Estimates, from a fitted model

ML-estimated fundamental band gap [eV]
CaZn0.97Co0.03O2, 3.9
K7TaSb4, 1.1
RbScGeO4, 5.3
rhombohedral HgAlSbTe (R3m), 0.9
TlTaO0.3S2.7, 1.0
AgHoSrTe3, 1.5
CaMgSeF, 3.0
Ga5Pb2BrO9, 3.5